# Predictions of a model fitted to DFT for real and hypothetical materials (not first-principles results)

CaMgCdP2 (space group P3m1) (at 300 K) was studied in ML-r2SCAN meta-GGA, where its lattice thermal conductivity equals 3.8 W/(m K).
Sr2Zn2AsPO (space group Cm) (at 300 K) was studied in ML-r2SCAN meta-GGA, where its lattice thermal conductivity equals 3.57 W/(m K).
CaHfGa4Ge3O14 (space group P-6c2) (at 300 K) was studied in ML-r2SCAN meta-GGA, where its lattice thermal conductivity equals 3.49 W/(m K).
LaMgBiTe₄ (space group No. 62) (at 300 K) was studied in ML-r2SCAN+rVV10, where its lattice thermal conductivity equals 0.86 W/(m K).